Values estimated by a neural network for known or invented materials (not calculations):

formula, symmetry, method, resistivity at 300 K [μΩ cm]
cubic MgZn₄Sn, #216, ML-r²SCAN, 12.3
TiNi2Ge, Fm-3m, ML-GGA-PBEsol, 83